Formula	Functional	Remark	Electron barrier from the first layer into the second [eV]
GaSb/InAsP (P fraction 0.4375), (001) orientation, at the in-plane lattice constant of InP	ML-HSE06 with spin–orbit coupling	this method failed a lab check	-0.8